Surrogate-model predictions

Q: What does estimated r²SCAN+rVV10 give for the tetragonal Pd4Se (100)/cubic TiIr3 (100) interface?
A: The work of separation is 5.21 J/m².

Task: estimate the estimated r²SCAN+rVV10 result for the cubic CdS (100)/orthorhombic Na3AgO2 (110) interface.
Answer: work of separation 1.12 J/m²

Q: What does estimated r²SCAN+rVV10 give for CaO (110) covered by Ru (0001) (remark: this method failed a lab check: a work of adhesion's change between two substrates)?
A: The work of separation is 1.62 J/m².

Q: What does estimated r²SCAN+rVV10 give for P63/mmc AuSn(10-10) on I4/mmm WSi2(001)?
A: The work of separation is 1.72 J/m².

Q: What does estimated r²SCAN+rVV10 give for the cubic Cr (110)/orthorhombic LaYO3 (100) interface (remark: this method failed a lab check: work of separation)?
A: The work of separation is 1.99 J/m².

Q: What does estimated r²SCAN+rVV10 give for the hexagonal Ru2B3 (10-10)/cubic Au (110) interface?
A: The work of separation is 3.1 J/m².

Task: estimate the estimated r²SCAN+rVV10 result for the trigonal Sb2Te (0001)/rhombohedral Ca2AsI (0001) interface (remark: this method failed a lab check: work of separation).
Answer: work of separation 0.18 J/m²

Task: estimate the estimated r²SCAN+rVV10 result for P-6m2 ZrTe(10-11) on Pm-3m SmRh(110).
Answer: work of separation 2.45 J/m²

Task: estimate the estimated r²SCAN+rVV10 result for the cubic Fe3Al (100)/tetragonal V3B2 (201) interface.
Answer: work of separation 4.76 J/m²

Task: estimate the estimated r²SCAN+rVV10 result for the hexagonal Ti (10-11)/orthorhombic SrSn (111) interface.
Answer: work of separation 2.14 J/m²

Q: What does estimated r²SCAN+rVV10 give for the cubic Ti3AlN (100)/trigonal Ba3MgNb2O9 (01-11) interface (remark: this method failed a lab check: work of separation)?
A: The work of separation is 3.33 J/m².

Q: What does estimated r²SCAN+rVV10 give for the hexagonal ThNi2 (10-11)/tetragonal Sr2Nb5O9 (001) interface?
A: The work of separation is 1.73 J/m².

Task: estimate the estimated r²SCAN+rVV10 result for NaF (110) covered by Au (001) (remark: this method failed a lab check: a work of adhesion's change between two substrates).
Answer: work of separation 0.5 J/m²

Q: What does estimated r²SCAN+rVV10 give for TiSi (210) covered by Pd (001) (remark: this method has passed no lab check, and failed one on pairs that react)?
A: The work of separation is 4.21 J/m².

Q: What does estimated r²SCAN+rVV10 give for the rhombohedral CaCN2 (11-20)/trigonal AlPO4 (0001) interface?
A: The work of separation is 1.48 J/m².

Task: estimate the estimated r²SCAN+rVV10 result for the cubic ScPt3 (111)/rhombohedral Ba3As2O8 (0001) interface (remark: this method failed a lab check: work of separation).
Answer: work of separation 0.99 J/m²

Task: estimate the estimated r²SCAN+rVV10 result for the cubic NbO (100)/cubic Si (100) interface (remark: this method failed a lab check: work of separation).
Answer: work of separation 3.26 J/m²

Q: What does estimated r²SCAN+rVV10 give for the hexagonal Cr2AlC (0001)/hexagonal LaSeF (0001) interface (remark: this method failed a lab check: work of separation)?
A: The work of separation is 1.19 J/m².

Q: What does estimated r²SCAN+rVV10 give for the tetragonal Pd4S (110)/monoclinic ZrSe3 (001) interface (remark: this method failed a lab check: work of separation)?
A: The work of separation is 1.4 J/m².

Task: estimate the estimated r²SCAN+rVV10 result for the cubic YAg (111)/cubic Au (111) interface.
Answer: work of separation 3.21 J/m²

Q: What does estimated r²SCAN+rVV10 give for tetragonal zirconia-type HfO2 (001) covered by Na (110) (remark: this method failed a lab check: a work of adhesion's change between two substrates)?
A: The work of separation is 0.76 J/m².

Task: estimate the estimated r²SCAN+rVV10 result for the cubic PrH2 (111)/orthorhombic LaRh (010) interface.
Answer: work of separation 1.07 J/m²

Q: What does estimated r²SCAN+rVV10 give for P63/mmc Mg(10-11) on P3121 GaPO4(10-10) (remark: this method failed a lab check: work of separation)?
A: The work of separation is 1.61 J/m².

Task: estimate the estimated r²SCAN+rVV10 result for the TiO2 (112) [I41/amd]/cubic NaCl (110) interface.
Answer: work of separation 0.32 J/m²

Q: What does estimated r²SCAN+rVV10 give for the rhombohedral TeO3 (0001)/rhombohedral AlF3 (0001) interface?
A: The work of separation is 1.62 J/m².

Task: estimate the estimated r²SCAN+rVV10 result for the cubic ScPd3 (111)/tetragonal TaO2 (100) interface.
Answer: work of separation 2.12 J/m²

Q: What does estimated r²SCAN+rVV10 give for Pbcn Mo2C(010) on Pnma CaTiO3(100) (remark: this method failed a lab check: work of separation)?
A: The work of separation is 2.24 J/m².

Task: estimate the estimated r²SCAN+rVV10 result for C2/m BaBiO3(10-1) on F-43m BeSe(110).
Answer: work of separation 1.47 J/m²

Task: estimate the estimated r²SCAN+rVV10 result for the orthorhombic V2B3 (010)/trigonal MgAl2C2 (0001) interface (remark: this method failed a lab check: work of separation).
Answer: work of separation 3.12 J/m²

Task: estimate the estimated r²SCAN+rVV10 result for P6222 NbGe2(10-11) on Cmcm ZrTe5(010).
Answer: work of separation 0.9 J/m²

Task: estimate the estimated r²SCAN+rVV10 result for C2/m CoGe(001) on Fm-3m La(111).
Answer: work of separation 3.56 J/m²

Q: What does estimated r²SCAN+rVV10 give for the tetragonal MnIr (110)/tetragonal CdSnP2 (110) interface (remark: this method failed a lab check: work of separation)?
A: The work of separation is 2.61 J/m².